Machine-learning estimates, not calculations

Q: What does ML-predicted r²SCAN+rVV10 give for R-3m Ba2PCl(10-14) on I41/amd HfSiO4(110)?
A: The work of separation is 0.62 J/m².

Q: What does ML-predicted r²SCAN+rVV10 give for body-centered tetragonal In(110)/tetragonal Nb₄N₅(100)?
A: The work of separation is 1.35 J/m².

Q: What does ML-predicted r²SCAN+rVV10 give for hexagonal MnTe(0001)/trigonal MgI₂(0001)?
A: The work of separation is 0.19 J/m².

Q: What does ML-predicted r²SCAN+rVV10 give for hexagonal PtSb(101̄0)/fluorite ThO₂(110) (remark: this method failed a lab check: work of separation)?
A: The work of separation is 0.97 J/m².

Q: What does ML-predicted r²SCAN+rVV10 give for cubic PdCu₃(110)/monoclinic YTaO₄(001) (remark: this method failed a lab check: work of separation)?
A: The work of separation is 1.16 J/m².

Task: estimate the ML-predicted r²SCAN+rVV10 result for Pm-3m SrMg(111) on P63/mmc Lu(0001).
Answer: work of separation 1.81 J/m²

Q: What does ML-predicted r²SCAN+rVV10 give for tetragonal SnO₂(110)/cubic NaF(100)?
A: The work of separation is 0.91 J/m².

Task: estimate the ML-predicted r²SCAN+rVV10 result for cubic Fe(100)/rhombohedral Ni₃Se₂(112̄0).
Answer: work of separation 3.47 J/m²

Q: What does ML-predicted r²SCAN+rVV10 give for hexagonal VB₂(101̄1)/perovskite Ti₃AlN(110)?
A: The work of separation is 4.52 J/m².

Q: What does ML-predicted r²SCAN+rVV10 give for CsCl-type NdHg(100)/pyrite-type PtAs₂(100) (remark: this method failed a lab check: work of separation)?
A: The work of separation is 2.86 J/m².

Q: What does ML-predicted r²SCAN+rVV10 give for pyrochlore Bi₂Ru₂O₇(100)/TiSi₂(010) [Cmcm]?
A: The work of separation is 2.91 J/m².

Task: estimate the ML-predicted r²SCAN+rVV10 result for rhombohedral CuGaO₂(011̄2)/SiC(110) [F4̄3m].
Answer: work of separation 2.07 J/m²

Q: What does ML-predicted r²SCAN+rVV10 give for cubic Ir(111)/β-Ta₂N(0001)?
A: The work of separation is 6.64 J/m².

Q: What does ML-predicted r²SCAN+rVV10 give for L21 Co₂MnAl(100)/chalcopyrite AgInTe₂(001) (remark: this method failed a lab check: work of separation)?
A: The work of separation is 2.1 J/m².

Task: estimate the ML-predicted r²SCAN+rVV10 result for Fm-3m SrO(100) on R-3m B6O(01-12).
Answer: work of separation 1.64 J/m²

Q: What does ML-predicted r²SCAN+rVV10 give for cubic Mg₂Sn(111)/monoclinic As₂S₃(010)?
A: The work of separation is 0.61 J/m².